BaRh2Pt9 in P6/mmm, Pt migration by the interstitial mechanism, path: the easiest
functional: ML-r2SCAN on a learned potential's paths
migration barrier: 1.16 eV

RbErS2 in P63/mmc, S migration by the vacancy mechanism, charge: -2, path: the easiest
functional: ML-HSE06 on a learned potential's paths
migration barrier: 1.36 eV

Na2DyYCr4O16 in No. 14, sodium vacancy diffusion, ion charge: 1, path: the easiest
functional: ML-HSE06 on a learned potential's paths
migration barrier: 1.06 eV

CeTh6HfO16 in No. 216, oxygen vacancy diffusion, ion charge: -2, path: the easiest
functional: ML-HSE06 on a learned potential's paths
migration barrier: 0.69 eV

Ho2CrO2S4 in No. 11, oxygen vacancy diffusion, path: the easiest
functional: ML-r2SCAN on a learned potential's paths
migration barrier: 0.93 eV

Nb3S4 in No. 12, sulfur vacancy diffusion, path: the easiest
functional: ML-r2SCAN+rVV10 on a learned potential's paths
migration barrier: 2.01 eV

InNbO4 in No. 12, oxygen vacancy diffusion, ion charge: -2, path: the easiest
functional: ML-r2SCAN on a learned potential's paths
migration barrier: 0.67 eV

Zn3MoN4 in Pmn21, Zn migration by the interstitial mechanism, charge: 2, path: the easiest
functional: ML-HSE06 on a learned potential's paths
migration barrier: 0.31 eV

Mn2Bi2S7 in No. 227, sulfur vacancy diffusion, ion charge: -2, path: the easiest
functional: ML-r2SCAN+U on a learned potential's paths
migration barrier: 0.72 eV

Rb2Ge3P5Au5 in No. 18, germanium vacancy diffusion, path: the easiest
functional: ML-r2SCAN on a learned potential's paths
migration barrier: 1.26 eV

RbTaOBr4 in No. 5, tantalum vacancy diffusion, ion charge: 2, path: the easiest
functional: ML-HSE06 on a learned potential's paths
migration barrier: 1.58 eV

NaLa3Si6Rh6C3 in No. 187, diffusion of interstitial rhodium, path: the easiest
functional: ML-r2SCAN on a learned potential's paths
migration barrier: 0.90 eV

Ag2GeTeO6 in No. 163, tellurium vacancy diffusion, ion charge: 3, path: the easiest
functional: ML-r2SCAN on a learned potential's paths
migration barrier: 1.86 eV

CaMnCuF6 in No. 150, calcium vacancy diffusion, ion charge: 1, path: the easiest
functional: ML-r2SCAN+U on a learned potential's paths
migration barrier: 1.00 eV

TiCo6Ge6 in No. 191, diffusion of interstitial germanium, path: the easiest
functional: ML-r2SCAN on a learned potential's paths
migration barrier: 0.60 eV

BiLaS3 in R3c, La migration by the interstitial mechanism, charge: 3, path: the easiest
functional: ML-r2SCAN on a learned potential's paths
migration barrier: 1.28 eV

K5NbAs4C8N4 in I-4, N migration by the vacancy mechanism, charge: -3, path: the easiest
functional: ML-HSE06 on a learned potential's paths
migration barrier: 1.10 eV

Li2SnSe3 in No. 9, lithium vacancy diffusion, ion charge: 1, path: the easiest
functional: ML-r2SCAN+rVV10 on a learned potential's paths
migration barrier: 0.45 eV

InAl3As4 in No. 215, diffusion of interstitial aluminum, ion charge: 3, path: the easiest
functional: ML-HSE06 on a learned potential's paths
migration barrier: 1.42 eV

Mg5Ag2Sb4 in No. 82, diffusion of interstitial magnesium, ion charge: 3, path: the easiest
functional: ML-r2SCAN+rVV10 on a learned potential's paths
migration barrier: 0.62 eV

SnO2 in No. 136, oxygen vacancy diffusion, ion charge: -2, path: the easiest
functional: ML-r2SCAN on a learned potential's paths
migration barrier: 1.41 eV

Pd2Rh5GeB2 in No. 127, diffusion of interstitial rhodium, path: the easiest
functional: ML-r2SCAN on a learned potential's paths
migration barrier: 0.40 eV

TiAl3 in No. 221, aluminum vacancy diffusion, path: the easiest
functional: ML-r2SCAN on a learned potential's paths
migration barrier: 0.96 eV

HfTi2N3 in No. 15, diffusion of interstitial nitrogen, path: the easiest
functional: ML-r2SCAN on a learned potential's paths
migration barrier: 1.13 eV